## orthorhombic Sc2Mo3O12, point defect Se_O
ML-r2SCAN with HSE06 band edges results
remark: further charges may be stable
transition level above valence band (0/-1): 4.8 eV

## KScO2 (I-42d), (110)-oriented surface, from the bulk band edges
ML-r²SCAN results
ionization potential: 4.9 eV

## tetragonal ZnSnAs2(110) deposited on cubic PbF2(110)
ML-r2SCAN+rVV10 with HSE06 band edges results
valence offset (film less substrate): 3.4 eV

## V4Si (R32)
ML-r²SCAN results
resistivity at 300 K: 152 μΩ cm